Surrogate-model predictions

HfO2 [Pca21], Se occupying one O site directly beside Be substituting for Hf by surrogate HSE06 (remark: shallow levels aren't counted) => transition level above valence band (+2/0) 2.09 eV
wurtzite AlN [P63mc], extra, interstitial carbon atom next to a potassium atom at an interstitial site by ML-predicted HSE06 (remark: shallow levels aren't counted) => ε(+5/+3) − E_V 0.29 eV